Learned estimates of DFT results for materials that may not exist (not calculations)

We ran ML-r2SCAN+rVV10 on Fm-3m YSb(100) on Ibam SiSe2(110) (remark: this method failed a lab check) and found that its work per unit area to separate the interface into two free surfaces is 0.24 J/m².

We ran ML-r2SCAN+rVV10 on cubic CuCl(110)/ferroelectric orthorhombic HfO2(110), fit 2 (remark: this method failed a lab check) and found that its work per unit area to separate the interface into two free surfaces is 1.06 J/m².

We ran ML-r2SCAN+rVV10 on bcc Ta(110)/tetragonal ZnSnP2(110) (remark: this method failed a lab check) and found that its work per unit area to separate the interface into two free surfaces is 3.20 J/m².

We ran ML-r2SCAN+rVV10 on Pm-3m TmMg(111) on P-62m Pd2Si(0001), fit 3 (remark: this method failed a lab check) and found that its work per unit area to separate the interface into two free surfaces is 3.68 J/m².

When chalcopyrite AgGaTe2(110)/ZrSiS4(110) (I4_1/amd) is calculated with ML-r2SCAN+rVV10 (remark: this method failed a lab check), the work per unit area to separate the interface into two free surfaces is 0.30 J/m².

We ran ML-r2SCAN+rVV10 on cubic Sc3InN(100)/trigonal Se(10-10) (remark: this method failed a lab check) and found that its work per unit area to separate the interface into two free surfaces is 3.74 J/m².

We ran ML-r2SCAN+rVV10 on hexagonal WC(11-20)/monoclinic YNbO4(22-1) (remark: this method failed a lab check) and found that its work per unit area to separate the interface into two free surfaces is 2.13 J/m².

When P21/m PbTi3O7(001) on R-3m Bi2Te2Se(0001) is calculated with ML-r2SCAN+rVV10 (remark: this method failed a lab check), the work per unit area to separate the interface into two free surfaces is 0.30 J/m².

We ran ML-r2SCAN+rVV10 on fcc Ag(111)/trigonal SiO2(01-11), fit 3 (remark: this method failed a lab check) and found that its work per unit area to separate the interface into two free surfaces is 0.99 J/m².

When P213 RuSi(100) on F-43m ScPtSb(100) is calculated with ML-r2SCAN+rVV10 (remark: this method failed a lab check), the work per unit area to separate the interface into two free surfaces is 2.61 J/m².

When cubic ScPd3(100)/rhombohedral CdCN2(01-12) is calculated with ML-r2SCAN+rVV10 (remark: this method failed a lab check), the work per unit area to separate the interface into two free surfaces is 1.45 J/m².

When bcc Li(110)/cubic Mg2Ge(110) is calculated with ML-r2SCAN+rVV10 (remark: this method failed a lab check), the work per unit area to separate the interface into two free surfaces is 1.31 J/m².

When Im-3m W(110) on P-3m1 MgI2(0001) is calculated with ML-r2SCAN+rVV10 (remark: this method failed a lab check), the work per unit area to separate the interface into two free surfaces is 0.41 J/m².

When hexagonal BN(0001)/chalcopyrite AgAlTe2(110) is calculated with ML-r2SCAN+rVV10 (remark: this method failed a lab check), the work per unit area to separate the interface into two free surfaces is 0.22 J/m².

We ran ML-r2SCAN+rVV10 on tetragonal CuBSe2(110)/cubic InP(110) (remark: this method failed a lab check) and found that its work per unit area to separate the interface into two free surfaces is 0.62 J/m².

When orthorhombic BaBr2(001)/monoclinic HfS3(001), fit 2 is calculated with ML-r2SCAN+rVV10 (remark: this method failed a lab check), the work per unit area to separate the interface into two free surfaces is 0.23 J/m².

We ran ML-r2SCAN+rVV10 on orthorhombic Ta3N5(110)/hexagonal perovskite Ba5Nb4O15(0001) (remark: this method failed a lab check) and found that its work per unit area to separate the interface into two free surfaces is 1.07 J/m².

We ran ML-r2SCAN+rVV10 on CsCl-type YbIn(110)/orthorhombic Si2N2O(110) (remark: this method failed a lab check) and found that its work per unit area to separate the interface into two free surfaces is 2.31 J/m².

We ran ML-r2SCAN+rVV10 on cubic ZrRu(110)/delafossite PtCoO2(0001), fit 2 (remark: this method failed a lab check) and found that its work per unit area to separate the interface into two free surfaces is 6.29 J/m².

When tetragonal Th2N2Te(102)/rhombohedral GeSb2Te4(0001) is calculated with ML-r2SCAN+rVV10 (remark: this method failed a lab check), the work per unit area to separate the interface into two free surfaces is 0.45 J/m².

We ran ML-r2SCAN+rVV10 on tetragonal CsN3(100)/L12 ThRh3(110) (remark: this method failed a lab check) and found that its work per unit area to separate the interface into two free surfaces is 1.28 J/m².

When P63/mmc Sr(0001) on I4/mmm XeF2(101), fit 2 is calculated with ML-r2SCAN+rVV10 (remark: this method failed a lab check), the work per unit area to separate the interface into two free surfaces is 5.10 J/m².

When rock-salt NaH(100)/tetragonal SnO2(100), fit 4 is calculated with ML-r2SCAN+rVV10 (remark: this method failed a lab check), the work per unit area to separate the interface into two free surfaces is 0.47 J/m².

When hexagonal MnBi(10-11)/fcc Cu(111) is calculated with ML-r2SCAN+rVV10 (remark: this method failed a lab check), the work per unit area to separate the interface into two free surfaces is 2.08 J/m².

When Heusler Co2MnGe(110)/rhombohedral CdCN2(11-20) is calculated with ML-r2SCAN+rVV10 (remark: this method failed a lab check), the work per unit area to separate the interface into two free surfaces is 1.27 J/m².

We ran ML-r2SCAN+rVV10 on orthorhombic BaTiO3(010)/c-BN(110) (remark: this method failed a lab check) and found that its work per unit area to separate the interface into two free surfaces is 1.38 J/m².

We ran ML-r2SCAN+rVV10 on orthorhombic Ag2SeO4(001)/cubic Bi4Si3O12(110) (remark: this method failed a lab check) and found that its work per unit area to separate the interface into two free surfaces is 0.80 J/m².

When monoclinic Y2SiO5(10-1)/cubic Rb2SnCl6(111), fit 2 is calculated with ML-r2SCAN+rVV10 (remark: this method failed a lab check), the work per unit area to separate the interface into two free surfaces is 0.45 J/m².

We ran ML-r2SCAN+rVV10 on P-6m2 MoP(10-11) on C2/m AlNbO4(001) (remark: this method failed a lab check) and found that its work per unit area to separate the interface into two free surfaces is 1.10 J/m².

We ran ML-r2SCAN+rVV10 on orthorhombic Si2N2O(110)/rhombohedral PrAlO3(10-14), fit 2 (remark: this method failed a lab check) and found that its work per unit area to separate the interface into two free surfaces is 2.44 J/m².

When P63/mmc Cr2AlC(10-10) on Ia-3 La2O3(110) is calculated with ML-r2SCAN+rVV10 (remark: this method failed a lab check), the work per unit area to separate the interface into two free surfaces is 1.10 J/m².

When half-Heusler DyNiSb(110)/rhombohedral Bi2Te3(0001) is calculated with ML-r2SCAN+rVV10 (remark: this method failed a lab check), the work per unit area to separate the interface into two free surfaces is 1.04 J/m².